Estimates for ideal, clean interfaces

[ML-r²SCAN+rVV10] TaAs(101)/MoSi₂(110): work per unit area to separate the interface into two free surfaces = 2.76 J/m^2
[ML-r²SCAN+rVV10] LaSe(100)/SiO₂(001) (P4₁2₁2) (remark: this method failed a lab check: work of separation): work per unit area to separate the interface into two free surfaces = 1.86 J/m^2